CaGeSiO5 (C2/c), (11-1)-oriented surface, from the bulk band edges
functional: ML-r²SCAN
ionization potential: 7.19 eV

NaNbS2F2 (P21/c), (10-1)-oriented surface, from the bulk band edges
functional: ML-r²SCAN
ionization potential: 6.33 eV

GdFeO2 (R-3m), (0001)-oriented surface, from the bulk band edges
functional: ML-HSE
ionization potential: 4.37 eV

RaSrSnPbSe2O12 (P312), (11-22)-oriented surface, from the bulk band edges
functional: ML-r²SCAN
ionization potential: 7.13 eV

ZrTeSe2 (P21/c), (011) surface, from the bulk band edges
functional: ML-HSE
ionization potential: 5.14 eV

MgLaAl3O7 (P-1), (001) surface, from the bulk band edges
functional: ML-HSE
ionization potential: 7.72 eV

CsNH2SO3 (Pnma), (010)-oriented surface, from the bulk band edges
functional: ML-HSE
ionization potential: 7.63 eV

Ba2Ra4Be3Te9 (P2), (10-1) surface, from the bulk band edges
functional: ML-r²SCAN
ionization potential: 4.27 eV

ScZr2TaO8 (P-1), (112)-oriented surface, from the bulk band edges
functional: ML-r²SCAN
ionization potential: 7.39 eV

SnMoO4 (P2/c), (110) surface, from the bulk band edges
functional: ML-HSE
ionization potential: 6.40 eV

MnTiN2 (I-42d), (106) surface, from the bulk band edges
functional: ML-HSE
ionization potential: 4.44 eV

ZnAlSbTe (I212121), (110)-oriented surface, from the bulk band edges
functional: ML-r2SCAN+rVV10
ionization potential: 5.12 eV

ZnC2O4N4H6 (Pc), (001)-oriented surface, from the bulk band edges
functional: ML-r²SCAN
ionization potential: 6.95 eV

BaGe4O9 (P-6c2), (0001)-oriented surface, from the bulk band edges
functional: ML-r²SCAN
ionization potential: 5.93 eV

Fr3ScAs2S8 (C2/c), (010)-oriented surface, from the bulk band edges
functional: ML-HSE
ionization potential: 5.36 eV

SnMgTe (P21/c), (010) surface, from the bulk band edges
functional: ML-r²SCAN
ionization potential: 4.51 eV

Mg3TeSe2 (Fdd2), (010)-oriented surface, from the bulk band edges
functional: ML-r2SCAN+rVV10
ionization potential: 6.29 eV

AlCuMgS3 (P21/m), (100)-oriented surface, from the bulk band edges
functional: ML-HSE
ionization potential: 5.49 eV

HfTi3O8 (P-1), (102)-oriented surface, from the bulk band edges
functional: ML-r²SCAN
ionization potential: 7.33 eV

BaSr2SnO5 (Immm), (001)-oriented surface, from the bulk band edges
functional: ML-HSE
ionization potential: 4.10 eV

NiSc2O5 (P21/m), (10-2) surface, from the bulk band edges
functional: ML-HSE
ionization potential: 7.53 eV

Ga4SnO7 (Pmn21), (010)-oriented surface, from the bulk band edges
functional: ML-r²SCAN
ionization potential: 7.07 eV

C13H11ClO3 (Cmm2), (010)-oriented surface, from the bulk band edges
functional: ML-HSE
ionization potential: 5.83 eV

MgSiN2 (Pna21), (110)-oriented surface, from the bulk band edges
functional: ML-r²SCAN
ionization potential: 5.44 eV